ML-r2SCAN predicts that NiRuSi4 (P4/mmm, tetragonal) has a spin polarization P at the Fermi energy of 9 %. ML-r2SCAN predicts that Zr3OC (R-3, rhombohedral) has a L* value of 72.8.